Surrogate-model predictions

{"compound": "I4/mmm TaNi2(001) deposited on I-42m Cu2HgSiTe4(103)", "method": "estimated r2SCAN+rVV10", "remark": "this method failed a lab check: work of separation", "work of separation [J/m²]": 2.74}
{"compound": "P-3m1 MgO2H2(0001) on I41/a SrZnF4(101)", "method": "estimated r2SCAN+rVV10", "work of separation [J/m²]": 0.65}
{"compound": "P4_132 Ta3Al2C(100) deposited on Pbam Y4C5(110)", "method": "estimated r2SCAN+rVV10", "work of separation [J/m²]": 3.17}
{"compound": "Pmmn TaNi3(010) deposited on P6_3/mmc Mg(10-10)", "method": "estimated r2SCAN+rVV10", "work of separation [J/m²]": 3.37}
{"compound": "P6_3/mcm Hf5Ge3(10-10) deposited on Pm-3m PaIr3(110)", "method": "estimated r2SCAN+rVV10", "work of separation [J/m²]": 5.43}
{"compound": "F-43m ScNiBi(100) on Fm-3m RbF(100)", "method": "estimated r2SCAN+rVV10", "work of separation [J/m²]": 0.54}
{"compound": "Fm-3m K2PtCl6(110) on Pbam Pb3O4(100)", "method": "estimated r2SCAN+rVV10", "work of separation [J/m²]": 0.32}
{"compound": "Pnma SrNbO3(100) deposited on Fm-3m Rh2P(110)", "method": "estimated r2SCAN+rVV10", "work of separation [J/m²]": 2.95}
{"compound": "P6_3/mmc La(0001) deposited on Im-3m W(110)", "method": "estimated r2SCAN+rVV10", "work of separation [J/m²]": 3.22}
{"compound": "R-3m RbDyO2(10-14) on Cmc21 Si2N2O(110)", "method": "estimated r2SCAN+rVV10", "work of separation [J/m²]": 1.59}
{"compound": "Fm-3m LaMg3(100) deposited on P-6m2 TaN(10-10)", "method": "estimated r2SCAN+rVV10", "work of separation [J/m²]": 2.26}
{"compound": "P4_2/mnm GeO2(101) deposited on Fddd InOF(100)", "method": "estimated r2SCAN+rVV10", "work of separation [J/m²]": 1.64}
{"compound": "P-6m2 LiPd(0001) deposited on P2_1/m HfSe3(001)", "method": "estimated r2SCAN+rVV10", "remark": "this method failed a lab check: work of separation", "work of separation [J/m²]": 2.05}
{"compound": "Pmn21 TaIrTe4(001) on Cmcm ScSi(001)", "method": "estimated r2SCAN+rVV10", "work of separation [J/m²]": 0.76}
{"compound": "P6_3/mmc Li3As(0001) deposited on F-43m CuCl(100)", "method": "estimated r2SCAN+rVV10", "work of separation [J/m²]": 1.02}
{"compound": "P4/mmm PdHg(111) deposited on R-3m RbTmS2(0001)", "method": "estimated r2SCAN+rVV10", "remark": "this method failed a lab check: work of separation", "work of separation [J/m²]": 0.46}
{"compound": "P-4m2 Ga2AsP(100) [zincblende (110)] deposited on Pnnm OsSb2(110)", "method": "estimated r2SCAN+rVV10", "work of separation [J/m²]": 0.82}
{"compound": "I-42d ZnSiAs2(110) on Pnma LaGaO3(100)", "method": "estimated r2SCAN+rVV10", "work of separation [J/m²]": 1.46}
{"compound": "C2/m TaAs2(10-1) deposited on P6_3/mmc Ti(0001)", "method": "estimated r2SCAN+rVV10", "work of separation [J/m²]": 3.92}
{"compound": "P6_3/mmc Ru(10-11) deposited on I4/mcm CoSn2(101)", "method": "estimated r2SCAN+rVV10", "work of separation [J/m²]": 3.82}
{"compound": "P-6m2 WN(0001) deposited on P4_2/mnm TaO2(100)", "method": "estimated r2SCAN+rVV10", "work of separation [J/m²]": 3.39}
{"compound": "Fm-3m Pd(111) deposited on I222 Ag2BaSnS4(010)", "method": "estimated r2SCAN+rVV10", "remark": "this method failed a lab check: work of separation", "work of separation [J/m²]": 1.71}
{"compound": "P6_3/mmc BaAgSb(11-20) deposited on P-3m1 CaMg2Bi2(0001)", "method": "estimated r2SCAN+rVV10", "work of separation [J/m²]": 0.92}
{"compound": "P6/mmm ZrB2(10-11) deposited on I4/mmm In(110)", "method": "estimated r2SCAN+rVV10", "work of separation [J/m²]": 1.9}